Estimates, from a fitted model

Columns: ML-estimated room-temperature thermal conductivity [W/(m K)]; ML-estimated rigidity modulus [gigapascals]; ML-estimated volume per atom [Å³]
Mg3 O16 Si3 Sr4 Te1 is 1.72 52 13.11
Li2 O6 Ru1 Se1 is 2.92 39.1 11.07
Ni3Si3Sb4 is 12.2 51 18.08
O7 W2 Y2 is 3.86 82 12.30
Mn1 P2 Zn1 is 6.1 41.5 17.05
Sb1 Te3 Tl3 is 0.343 6.6 33.4
CeFe4Te12 is 1.53 37.9 25.0
Hg0.89Zn0.11Te is 0.92 15.0 33.0
HfOs2Se6 is 5.7 29.8 20.8
Pr3 Pt1 is 3.01 15.5 29.3
B1 Br1 O1 (space group Pmmn) is 5.8 10.0 20.4
SeCoSb is 6.3 75 18.25
Si2C is 113 133 12.48
Ca0.3Sr0.7H4SO6 is 1.01 15.4 10.62
Ag8 Rb3 Se6 is 0.328 12.5 25.3
Eu1 Ga2 Ge1 Se6 is 0.86 19.7 25.8
Cs0.03K0.97Ag3Se2 is 0.357 12.8 24.2
Mg0.005Mn0.97Fe0.018Co0.002CO3 is 4.57 46.9 10.29
Bi2 Co1 Ni6 (space group P-62m) is 15.9 46.4 13.67
FeCoO2 is 7.6 57 10.51
Li0.16InCu0.75Ag0.04Te2 (space group I-42d) is 1.84 17.5 29.9
Bi12 Ce1 Fe4 is 1.27 26.3 25.6
Ca2.82Fe0.18Al2Si3O12H0.28 is 5.4 99 10.42
As1 Mn1 S2 (space group Fm-3m) is 3.04 23.9 20.2